Approximate values from a learned model for materials that may not exist (not first-principles results)

Calculations on indium-germanium-antimony-selenium glass (6 at.% In, 26 at.% Ge, 22 at.% Sb and 46 at.% Se) with ML-r2SCAN with HSE06's shift (remark: a learned potential made the glass; this method failed a lab check) yield an estimated Tauc band gap of 0.7 eV.
With ML-r2SCAN+rVV10, we obtain for Zr₁₉.₂Al₁₇O₆₃.₈ glass (remark: a learned potential made the glass) a ΔE_f of -3.5 eV atom⁻¹.